Properties predicted by machine learning for possibly hypothetical materials (not calculations):

At the ML-DFT (r2SCAN) level, Mo8Si15Sb [#99] shows an absorption of a small sphere in water (700 to 1350 nm) of 2.22 μm²/μm³.
According to ML-DFT (r2SCAN), PtThSb3 [#57] has an absorption of a small sphere in water (700 to 1350 nm) of 4.49 μm²/μm³.
According to ML-DFT (r2SCAN), HoSi17Ge14PAu2 [P-62m] has an absorption of a small sphere in water (700 to 1350 nm) of 2.16 μm²/μm³.
According to ML-r²SCAN+rVV10, BiIrTh [#216] has an absorption of a small sphere in water (700 to 1350 nm) of 2.45 μm²/μm³.
According to ML-DFT (r2SCAN), ReWSi4 [#65] has an absorption of a small sphere in water (700 to 1350 nm) of 2.95 μm²/μm³.
At the ML-DFT (r2SCAN) level, Ga10Nb [#227] shows an absorption of a small sphere in water (700 to 1350 nm) of 2.93 μm²/μm³.
According to ML-DFT (r2SCAN), Pd3La4 [#166] has an absorption of a small sphere in water (700 to 1350 nm) of 6.43 μm²/μm³.
According to ML-DFT (r2SCAN), BiPt2S4 [#139] has an absorption of a small sphere in water (700 to 1350 nm) of 6.05 μm²/μm³.
At the ML-DFT (r2SCAN) level, Zr6Bi2N [C2/m] shows an absorption of a small sphere in water (700 to 1350 nm) of 4.89 μm²/μm³.
At the ML-DFT (r2SCAN) level, Mg3SZn [#63] shows an absorption of a small sphere in water (700 to 1350 nm) of 3.79 μm²/μm³.
According to ML-DFT (r2SCAN), Sr2Zr2AlZn4 [Fmm2] has an absorption of a small sphere in water (700 to 1350 nm) of 5.65 μm²/μm³.
According to ML-DFT (r2SCAN), Ir11NiFe2GaTi [#216] has an absorption of a small sphere in water (700 to 1350 nm) of 2.73 μm²/μm³.
According to ML-DFT (r2SCAN), Au2Mg2Ge [#15] has an absorption of a small sphere in water (700 to 1350 nm) of 3.78 μm²/μm³.
At the ML-DFT (r2SCAN) level, Ru2Al6Rh [#189] shows an absorption of a small sphere in water (700 to 1350 nm) of 6.26 μm²/μm³.
According to ML-r²SCAN+rVV10, YNa2Te4 [#121] has an absorption of a small sphere in water (700 to 1350 nm) of 7.00 μm²/μm³.
According to ML-DFT (r2SCAN), Al4In3Zn [#44] has an absorption of a small sphere in water (700 to 1350 nm) of 0.97 μm²/μm³.
At the ML-DFT (r2SCAN) level, Ba2PdCu4Ge3 [P-4m2] shows an absorption of a small sphere in water (700 to 1350 nm) of 6.80 μm²/μm³.
According to ML-DFT (r2SCAN), Hf3Ga2O [P4132] has an absorption of a small sphere in water (700 to 1350 nm) of 4.97 μm²/μm³.
At the ML-DFT (r2SCAN) level, Pd8SnTe2 [C2/m] shows an absorption of a small sphere in water (700 to 1350 nm) of 5.26 μm²/μm³.
At the ML-r²SCAN+rVV10 level, AuAgTe2 [#167] shows an absorption of a small sphere in water (700 to 1350 nm) of 4.13 μm²/μm³.
According to ML-DFT (r2SCAN), Zr6Bi2Te [Amm2] has an absorption of a small sphere in water (700 to 1350 nm) of 4.44 μm²/μm³.
At the ML-DFT (r2SCAN) level, In2CoBa [#63] shows an absorption of a small sphere in water (700 to 1350 nm) of 6.33 μm²/μm³.
According to ML-DFT (r2SCAN), HfZr7Zn10Ga3 [Pm-3m] has an absorption of a small sphere in water (700 to 1350 nm) of 4.08 μm²/μm³.
At the ML-DFT (r2SCAN) level, Mg4Au3Sc [#123] shows an absorption of a small sphere in water (700 to 1350 nm) of 3.34 μm²/μm³.
At the ML-DFT (r2SCAN) level, Th2Si3S [Cmcm] shows an absorption of a small sphere in water (700 to 1350 nm) of 5.83 μm²/μm³.
At the ML-DFT (r2SCAN) level, Pb3PtZn3Si2 [P-62m] shows an absorption of a small sphere in water (700 to 1350 nm) of 3.01 μm²/μm³.
At the ML-DFT (r2SCAN) level, Au5Cu2Zn7La [#51] shows an absorption of a small sphere in water (700 to 1350 nm) of 2.89 μm²/μm³.
At the ML-r²SCAN+rVV10 level, Zr2GaZnN [P21/m] shows an absorption of a small sphere in water (700 to 1350 nm) of 5.12 μm²/μm³.
According to ML-DFT (r2SCAN), Co3Cd2Al3Mn3Mg3 [#156] has an absorption of a small sphere in water (700 to 1350 nm) of 5.29 μm²/μm³.
At the ML-DFT (r2SCAN) level, Pt6TiSb5 [#65] shows an absorption of a small sphere in water (700 to 1350 nm) of 3.55 μm²/μm³.
At the ML-DFT (r2SCAN) level, GaTePPd3 [Pm-3m] shows an absorption of a small sphere in water (700 to 1350 nm) of 4.75 μm²/μm³.
According to ML-DFT (r2SCAN), HfS [#194] has an absorption of a small sphere in water (700 to 1350 nm) of 5.21 μm²/μm³.